Machine-learning estimates for materials that may not exist (not simulated directly).

Compound & Symmetry & System & Method & Result \\
\hline
Cs16Sc4As3P2Se4 & I4/m & (310) surface & ML-RPBE & adsorption energy of N by RPBE -0.6 eV \\
monoclinic PdCo$_{3}$Si$_{4}$ (012) & P2$_{1}$/m & - & ML-RPBE & adsorption energy of CO by RPBE -1.3 eV \\
orthorhombic MgP$_{2}$ (100) & Pna2$_{1}$ & - & an ML model of the study of adsorption in HSE06 (starting from r2SCAN's structures) & adsorption energy of CO by HSE06 -0.4 eV \\
orthorhombic GaCo$_{2}$LaC (011) & Cmcm & - & an ML model of the study of adsorption in HSE06+D4 (starting from r2SCAN's structures) & adsorption energy of H by HSE06+D4 -0.9 eV \\
BaCa2GeI2 & F222 & (103) surface & an ML model of the study of adsorption in HSE06 (starting from r2SCAN+rVV10's structures) & adsorption energy of CO by HSE06 -0.8 eV \\
NiPdGe & P4/nmm & (001) surface & ML-RPBE & adsorption energy of CO by RPBE -0.6 eV \\
Sr2CdP2 & Cmc21 & (131) surface & ML-RPBE & adsorption energy of H by RPBE 0.2 eV \\
triclinic Sc$_{23}$O$_{12}$ (111) & P-1 & - & ML-DFT (r2SCAN) & adsorption energy of H2O by r2SCAN -1.2 eV \\
MgW6O12 & R-3 & (11-20) surface & an ML model of the study of adsorption in HSE06+D4 (starting from r2SCAN's structures) & adsorption energy of H by HSE06+D4 0.5 eV \\
monoclinic PtGeTe$_{4}$ (311) & C2/m & - & ML-DFT (r2SCAN) & adsorption energy of OOH by r2SCAN 4.0 eV \\
hexagonal Th$_{5}$Ge$_{3}$ (0001) & P6$_{3}$/mcm & - & ML-RPBE & adsorption energy of CO by RPBE -2.5 eV \\
cubic Y$_{3}$LiO$_{3}$N (211) & Pm-3m & - & ML-DFT (r2SCAN) & adsorption energy of OH by r2SCAN -2.6 eV \\
tetragonal Ga$_{4}$CuCo (101) & P4/mmm & - & ML-RPBE & adsorption energy of H by RPBE -0.1 eV \\
orthorhombic Zn$_{3}$Ir (111) & Pbcn & - & ML-RPBE & adsorption energy of H by RPBE -0.4 eV \\
orthorhombic Cu$_{9}$Ge$_{2}$Pd$_{6}$PtO$_{18}$ (110) & Ima2 & - & an ML model of the study of adsorption in HSE06+D4 (starting from r2SCAN's structures) & adsorption energy of OH by HSE06+D4 0.2 eV \\
orthorhombic Nb$_{3}$HfB$_{2}$ (102) & Amm2 & - & ML-DFT (r2SCAN) & adsorption energy of H by r2SCAN -1.3 eV \\
orthorhombic Zr$_{3}$AlSi$_{2}$S$_{3}$ (001) & Pmmn & - & ML-RPBE & adsorption energy of H by RPBE 0.6 eV \\
orthorhombic Rh$_{3}$NbTi$_{2}$ (123) & Imma & - & ML-DFT (r2SCAN) & adsorption energy of F by r2SCAN -2.3 eV \\
La8C3N & P63mc & (10-10) surface & an ML model of the study of adsorption in HSE06 (starting from r2SCAN's structures) & adsorption energy of H by HSE06 -1.0 eV \\
tetragonal AlAu$_{6}$Ag (113) & P4/mmm & - & ML-RPBE & adsorption energy of CO by RPBE -0.3 eV \\
tetragonal Cr$_{4}$Zr$_{4}$Si$_{7}$ (100) & I4/mmm & - & ML-DFT (r2SCAN) & adsorption energy of H2O by r2SCAN -1.3 eV \\
rhombohedral Pd$_{2}$Ta$_{3}$ZrSm$_{2}$Ba (10-11) & R3 & - & ML-RPBE & adsorption energy of N by RPBE -2.4 eV \\
monoclinic Sr$_{3}$Co$_{4}$Te$_{5}$ (100) & Pc & - & ML-RPBE & adsorption energy of H by RPBE -0.2 eV \\
orthorhombic Bi$_{3}$Rh$_{4}$La$_{2}$ (110) & Cmce & - & ML-RPBE & adsorption energy of H by RPBE -0.5 eV \\
AlGaSi4W3 & R3m & (11-20) surface & an ML model of the study of adsorption in HSE06 (starting from r2SCAN's structures) & adsorption energy of N by HSE06 -1.2 eV \\
cubic ZnFe$_{3}$ (111) & Pm-3m & - & ML-BEEF-vdW, on RPBE's structures & adsorption energy of O by BEEF-vdW -0.8 eV \\
orthorhombic BiCaN (010) & Cmcm & - & ML-RPBE & adsorption energy of H by RPBE -0.1 eV \\
cubic Ni$_{4}$Be$_{16}$TiLa$_{3}$ (111) & F-43m & - & ML-RPBE & adsorption energy of N by RPBE -2.0 eV \\
Pd12Ag3Au & P4/mmm & (114) surface & an ML model of the study of adsorption in HSE06+D4 (starting from r2SCAN's structures) & adsorption energy of H by HSE06+D4 -0.8 eV \\
orthorhombic NbCu$_{2}$Cs$_{2}$Te$_{4}$ (100) & C222 & - & ML-RPBE & adsorption energy of H by RPBE 0.3 eV \\
tetragonal HgCrTa$_{2}$ (001) & P4/nmm & - & ML-RPBE & adsorption energy of OH by RPBE 0.9 eV \\
monoclinic Ir$_{7}$Cu$_{5}$ (31-3) & Cm & - & ML-BEEF-vdW, on RPBE's structures & adsorption energy of S by BEEF-vdW -2.0 eV \\